Properties predicted by machine learning for known or invented materials (not calculations)

ML-r2SCAN shifted to the HSE06 gap run on Zn2F5 [P-1] finished: ideal solar conversion efficiency of a 0.5 micron thick PV cell without phonon-assisted absorption = 19.4 %
ML-r2SCAN shifted to the HSE06 gap run on Ga8Ba3Rb2Si3O20 [C2/c, #15] finished: ideal solar conversion efficiency of a 0.5 micron thick PV cell without phonon-assisted absorption = 0.0 %
ML-r2SCAN+rVV10 shifted to the HSE06 gap run on P4N4Br8 [P42/n, #86] finished: ideal solar conversion efficiency of a 0.5 micron thick PV cell without phonon-assisted absorption = 0.1 %
ML-r2SCAN+rVV10 shifted to the HSE06 gap run on Cr2Mg2S5 [Pmm2, #25] finished: ideal solar conversion efficiency of a 0.5 micron thick PV cell without phonon-assisted absorption = 20.1 %
ML-r2SCAN+rVV10 shifted to the HSE06 gap run on MgRb3Br5 [P41, #76] finished: ideal solar conversion efficiency of a 0.5 micron thick PV cell without phonon-assisted absorption = 0.0 %
ML-r2SCAN shifted to the HSE06 gap run on Mg3PuSr6H21 [P21, #4] finished: ideal solar conversion efficiency of a 0.5 micron thick PV cell without phonon-assisted absorption = 5.6 %
ML-r2SCAN shifted to the HSE06 gap+SOC run on ZrMnSiO5 [C2/c, #15] finished: ideal solar conversion efficiency of a 0.5 micron thick PV cell without phonon-assisted absorption = 0.0 %
ML-r2SCAN+rVV10 shifted to the HSE06 gap run on vacancy-ordered double perovskite cesium platinum iodide finished: ideal solar conversion efficiency of a 0.5 micron thick PV cell without phonon-assisted absorption = 17.7 %
ML-r2SCAN+rVV10 shifted to the HSE06 gap run on C6H4F2O2 [P21/c] finished: ideal solar conversion efficiency of a 0.5 micron thick PV cell without phonon-assisted absorption = 0.0 %
ML-r2SCAN shifted to the HSE06 gap run on BaScMn7Si10O30 [P-1] finished: ideal solar conversion efficiency of a 0.5 micron thick PV cell without phonon-assisted absorption = 0.0 %
ML-r2SCAN+rVV10 shifted to the HSE06 gap run on Ti5H13AsO7 [P21, #4] finished: ideal solar conversion efficiency of a 0.5 micron thick PV cell without phonon-assisted absorption = 16.6 %
ML-r2SCAN shifted to the HSE06 gap run on YF3 (yttrium fluoride) [Cmcm, #63] finished: ideal solar conversion efficiency of a 0.5 micron thick PV cell without phonon-assisted absorption = 0.0 %
ML-r2SCAN+rVV10 shifted to the HSE06 gap run on C8H7F3O6SnS [P-1, #2] finished: ideal solar conversion efficiency of a 0.5 micron thick PV cell without phonon-assisted absorption = 0.0 %
ML-r2SCAN shifted to the HSE06 gap run on Na2CsAsO4 [I-42m, #121] finished: ideal solar conversion efficiency of a 0.5 micron thick PV cell without phonon-assisted absorption = 0.0 %
ML-r2SCAN shifted to the HSE06 gap run on NbBaF7 [P21/m, #11] finished: ideal solar conversion efficiency of a 0.5 micron thick PV cell without phonon-assisted absorption = 0.0 %
ML-r2SCAN+U shifted to the HSE06 gap run on ULaBr6 [P-6, #174] finished: ideal solar conversion efficiency of a 0.5 micron thick PV cell without phonon-assisted absorption = 2.8 %
ML-r2SCAN+rVV10 shifted to the HSE06 gap run on Sb3SeF4Cl3 [P3m1, #156] finished: ideal solar conversion efficiency of a 0.5 micron thick PV cell without phonon-assisted absorption = 0.9 %
ML-r2SCAN+rVV10 shifted to the HSE06 gap run on C8H8Cl2O4Pb [P3, #143] finished: ideal solar conversion efficiency of a 0.5 micron thick PV cell without phonon-assisted absorption = 0.0 %
ML-r2SCAN+rVV10 shifted to the HSE06 gap run on Na2CdSiS4 [I-4] finished: ideal solar conversion efficiency of a 0.5 micron thick PV cell without phonon-assisted absorption = 0.1 %
ML-r2SCAN shifted to the HSE06 gap run on Li4AsO5H [Pnma, #62] finished: ideal solar conversion efficiency of a 0.5 micron thick PV cell without phonon-assisted absorption = 0.0 %
ML-r2SCAN+rVV10 shifted to the HSE06 gap run on Ca2K2SiTe6As [P-31m, #162] finished: ideal solar conversion efficiency of a 0.5 micron thick PV cell without phonon-assisted absorption = 20.6 %
ML-r2SCAN shifted to the HSE06 gap run on AlLi2CsS3 [Pnma, #62] finished: ideal solar conversion efficiency of a 0.5 micron thick PV cell without phonon-assisted absorption = 0.0 %
ML-r2SCAN+U shifted to the HSE06 gap run on Ti2Mn2LiNa2KGe8O24 [Cc, #9] finished: ideal solar conversion efficiency of a 0.5 micron thick PV cell without phonon-assisted absorption = 1.9 %
ML-r2SCAN shifted to the HSE06 gap run on CsTlF2 [C2/m] finished: ideal solar conversion efficiency of a 0.5 micron thick PV cell without phonon-assisted absorption = 0.0 %